Estimated by a model fitted to DFT

VTc(111)/WSe₂(0001) junction by ML-predicted r2SCAN+rVV10 (remark: this method failed a lab check: work of separation) → work of separation 1.2 J/m²
Al(001) on MgF2(110) (rutile structure) by ML-predicted r2SCAN+rVV10 (remark: this method failed a lab check: a work of adhesion's change between two substrates) → work of separation 0.41 J/m²
Nb(110)/Ba₂Bi₂O₅(011) junction by ML-predicted r2SCAN+rVV10 (remark: this method failed a lab check: work of separation) → work of separation 2.5 J/m²
Ca₂SiO₄(100)/ScAlN₂(110) [wurtzite (10-10)] junction by ML-predicted r2SCAN+rVV10 → work of separation 2.1 J/m²
Al-terminated Ti₂AlC(0001) covered by Pt(001) by ML-predicted r2SCAN+rVV10 (remark: this method has passed no lab check, and failed one on pairs that react) → work of separation 5.72 J/m²
Ti₂C(110)/Au(110) junction by ML-predicted r2SCAN+rVV10 → work of separation 4.43 J/m²
Er(0001)/FeAl₆(001) junction by ML-predicted r2SCAN+rVV10 → work of separation 3.1 J/m²
Co₂Al₉(001)/TiAl(110) junction by ML-predicted r2SCAN+rVV10 → work of separation 3.81 J/m²
ThRh₃(100)/MoB₂(101̄1) junction by ML-predicted r2SCAN+rVV10 → work of separation 5.45 J/m²
Ti₂InN(101̄0)/NbRu(110) junction by ML-predicted r2SCAN+rVV10 → work of separation 2.63 J/m²
SnSe(100) [Pnma]/PbS(110) junction by ML-predicted r2SCAN+rVV10 → work of separation 0.45 J/m²
Mo₃Ge(100)/IrGe(001) junction by ML-predicted r2SCAN+rVV10 → work of separation 3.72 J/m²